{"compound": "Cs4SiTe4", "space_group": "No. 218", "method": "ML-r2SCAN", "mean κ_lat at room temperature with no phonon–isotope scattering (r2SCAN phonon BTE) [W/m·K]": 0.286}
{"compound": "LaNi5 on InGaP2(001)", "method": "ML-r2SCAN", "interface energy [J/m²]": -1.01}
{"compound": "CuAlO2", "space_group": "I-42d", "system": "Al on O's site", "method": "ML-r²SCAN+rVV10 with HSE06 band edges", "remark": "further charges may be stable", "charge-state transition level (0/1−) referenced to the VBM [eV]": 1.92}
{"compound": "Os(0001) on LaScO3(001) (orthorhombic perovskite structure)", "method": "ML-r²SCAN+rVV10 with HSE06 band edges", "Ec − EF at the interface [eV]": 2.51}
{"compound": "O in Pt at 550 K", "method": "ML-r2SCAN", "Gibbs free energy of grain boundary segregation [eV]": -0.53}
{"compound": "CoGeTeO6", "space_group": "P-31c", "method": "ML-r2SCAN", "electron effective mass m* [m_0]": 0.37}
{"compound": "CuSe2Y(102) surface", "space_group": "No. 14", "method": "ML-r2SCAN", "ionisation energy [eV]": 4.90}
{"compound": "Sr2In2O5", "space_group": "C2/m", "system": "interstitial H", "method": "ML-DD-RSH-CAM", "remark": "further charges may be stable", "charge-state transition level (1+/0) referenced to the VBM [eV]": 4.18}
{"compound": "Ca2O6PbZr", "space_group": "No. 44", "method": "ML-r2SCAN", "modulus of rigidity (G) [GPa]": 65}
{"compound": "Au6Cs6Nb2Te12Ti", "space_group": "No. 21", "system": "evaluated at temperature T = 300 K", "method": "ML-r²SCAN+rVV10", "isotope-pure lattice thermal conductivity (LTC) [W/m·K]": 0.292}
{"compound": "BiF6Rh", "space_group": "No. 148", "method": "ML-r2SCAN", "bulk modulus B [GPa]": 24.9}
{"compound": "CoNi2S2", "space_group": "No. 72", "method": "ML-r2SCAN", "E_form [eV/atom]": -0.34}
{"compound": "Fe2PtSi", "space_group": "No. 216", "method": "ML-r2SCAN", "modulus of rigidity (G) [GPa]": 52}
{"compound": "AsB6Hf6Sb4Zr", "space_group": "No. 63", "method": "ML-r²SCAN+rVV10", "modulus of rigidity (G) [GPa]": 71}
{"compound": "TiSb2(112) [I4/mcm] on a HfO2(111) [Fm-3m] substrate", "method": "ML-r²SCAN+rVV10 with HSE06 band edges", "remark": "this method failed a lab check", "Ec − EF at the interface [eV]": 1.37}
{"compound": "RbF(100) [Fm-3m] on a BaTiO3(110) [P4mm] substrate", "method": "ML-r²SCAN+rVV10 with HSE06 band edges", "barrier height for holes going from RbF to BaTiO3 [eV]": -2.64}
{"compound": "NiSi(001) [Pnma] on a Na3PaF8(001) [I4/mmm] substrate", "method": "ML-r²SCAN+rVV10 with HSE06 band edges", "remark": "this method failed a lab check", "Ec − EF at the interface [eV]": 0.80}
{"compound": "CrPt12Rh3", "space_group": "No. 123", "method": "ML-r2SCAN", "Drude plasma energy ħΩ_p [eV]": 5.58}
{"compound": "Ir3Sc2TaVZr", "space_group": "No. 25", "method": "ML-r2SCAN", "bulk modulus B [GPa]": 187}
{"compound": "GaVO4", "space_group": "P-1", "system": "Si on Ga's site, in the growth that favours it most", "method": "ML-r²SCAN with HSE06 band edges", "remark": "further charges may be stable", "formation energy for EF in the middle of the band gap [eV]": 0.30}
{"compound": "GeMgTa(210) surface", "space_group": "No. 62", "method": "ML-r2SCAN", "surface energy per unit area [J/m²]": 1.18}
{"compound": "Si3N4", "space_group": "P63/m", "system": "O on N's site, in the growth that favours it most", "method": "ML-r²SCAN with HSE06 band edges", "remark": "further charges may be stable", "formation energy for EF in the middle of the band gap [eV]": 1.57}
{"compound": "amorphous Ge31Ga15S39Se15", "method": "ML-r²SCAN+D3", "remark": "a learned potential made the glass", "formation energy E_f [eV/atom]": -0.33}
{"compound": "amorphous Sb–Te (27 at.% Sb and 73 at.% Te)", "method": "ML-r²SCAN+D3", "remark": "a learned potential made the glass", "formation energy E_f [eV/atom]": 0.03}